ML estimates for real and hypothetical materials

Y7Au2Se2 [Imm2, orthorhombic]; ML-r²SCAN; figure of merit ρ0λ: 32 ×10⁻¹⁶ Ω m²